C10H16N4O2 (space group P-1)
functional: ML-r2SCAN+rVV10
electron effective mass: 4.3 m_0

BiSeI (space group P3m1)
functional: ML-r2SCAN
G-modulus: 9.5 GPa

melt-quenched amorphous germanium-selenium-sulfur (48 at.% Ge, 43 at.% Se and 9 at.% S)
functional: ML-r2SCAN+D3
remark: a learned potential made the glass
estimated electronic band gap ignoring tail states: 1.55 eV

amorphous Lu58W25Hf17 oxide
functional: ML-r2SCAN
remark: a learned potential made the glass
static dielectric constant ε_0: 15.0

cubic AlP (110)/orthorhombic Rb2PtS2 (001) heterojunction
functional: ML-r2SCAN+rVV10 with HSE06 band edges
VBM of AlP relative to Rb2PtS2: -1.57 eV

PuO2(NO3) (space group P2/m), neutral O vacancy, O-rich
functional: ML-r2SCAN
formation energy: 1.23 eV

NaCuHgGeS4 (space group I-4), Li on Hg's site, in the growth that favours it most
functional: ML-r2SCAN with HSE06 band edges
remark: further charges may be stable
formation energy ΔE_f with the Fermi level at the center of the bandgap: 0.27 eV

PdAu2Ga8 (space group C2/m)
functional: ML-r2SCAN
plasma energy: 5.55 eV

In3Ni2Mo3Pd9 (space group Cmme), paired Mo-on-Pd and Pd-on-Mo antisites, charge: 0
functional: ML-r2SCAN
antisite pair formation energy (nearby sites): 0.82 eV

I-42d ZnCN2(110) on Cmc21 Bi2SiO5(100), fit 2
functional: ML-r2SCAN+rVV10 with HSE06 band edges
VBM of ZnCN2 relative to Bi2SiO5: 0.96 eV

amorphous SiO2/HfO2 gate stack with 3.6×10¹⁴ cations/cm² in its 50% V–50% Dy oxide dipole layer
functional: ML-r2SCAN
remark: a learned potential made the glass; this method failed a lab check; the HfO2 is largely crystalline
V_th shift: -0.221 V

Y6Ge4SiTe (space group Cmcm)
functional: ML-r2SCAN, quasi-harmonic to first order
mean linear thermal expansion coefficient at room temperature from r2SCAN: 12.3 ×10⁻⁶ K⁻¹

RhSi4 (space group P3121), neutral Rh vacancy, Rh-rich
functional: ML-r2SCAN
formation energy: 3.93 eV

Se in hcp Co at 700 K
functional: ML-r2SCAN
grain boundary segregation free energy: -0.70 eV

CrGe2 (space group P-3m1), neutral chromium vacancy defect (VCr), in the chromium-rich limit
functional: ML-r2SCAN+rVV10
formation energy: 0.89 eV

melt-quenched amorphous gallium-germanium-arsenic (27 at.% Ga, 8 at.% Ge and 65 at.% As)
functional: ML-r2SCAN+rVV10
remark: a learned potential made the glass
per-atom formation energy: -0.16 eV atom⁻¹